Estimates for ideal, clean interfaces

compound	theory	remark	interface separation energy [J/m^2]
I-42d MgSiAs2(001) on Pnma CsPbBr3(010)	surrogate r2SCAN+rVV10	-	0.72
TiAl₃(112) (I4/mmm) covered by YB₁₂(100) (Fm3̄m)	surrogate r2SCAN+rVV10	-	3.81
PaAs₂(001) (P4/nmm) covered by ScB₂(112̄0) (P6/mmm)	surrogate r2SCAN+rVV10	-	1.9
TaB(111) (Cmcm) covered by TaN(100) (Fm3̄m)	surrogate r2SCAN+rVV10	-	3.59
Fm-3m LaSb(100) on I41/a CaWO4(101)	surrogate r2SCAN+rVV10	this method failed a lab check: work of separation	0.75
ZrSe₂(0001) (P3̄m1) covered by Y₂C(0001) (R3̄m)	surrogate r2SCAN+rVV10	this method failed a lab check: work of separation	2.16
PrBr₃(112̄0) (P6₃/m) covered by Mo(100) (Im3̄m)	surrogate r2SCAN+rVV10	this method failed a lab check: work of separation	0.89
P63/m Nb3Te4(10-10) on Fm-3m KF(100)	surrogate r2SCAN+rVV10	this method failed a lab check: work of separation	0.71
P-43m Cu3NbS4(110) on P21/m HfSe3(001)	surrogate r2SCAN+rVV10	-	0.53
Cd(101̄0) (P6₃/mmc) covered by Na(110) (Im3̄m)	surrogate r2SCAN+rVV10	-	0.85
Fm-3m HfN(100) on Im-3m Cs(100)	surrogate r2SCAN+rVV10	-	0.35
Bi₂Te₃(0001) (R3̄m) covered by LaNi₂(111) (Fd3̄m)	surrogate r2SCAN+rVV10	this method failed a lab check: work of separation	1.58